Ni₄TiO₇ (No. 173)
functional: ML-r2SCAN+U
energy by which FM order is favored over the best competing order: -37 meV per magnetic atom

Ni₁₇CuGe₄TeSe₃ (No. 99)
functional: ML-r2SCAN
energy by which FM order is favored over the best competing order: 0 meV per magnetic atom

Sc₁₂Co₆Si (No. 204)
functional: ML-r2SCAN
energy by which FM order is favored over the best competing order: 0 meV per magnetic atom

CoGa2O4 (Fd-3m)
functional: ML-r2SCAN+U+rVV10
energy by which FM order is favored over the best competing order: -6 meV per magnetic atom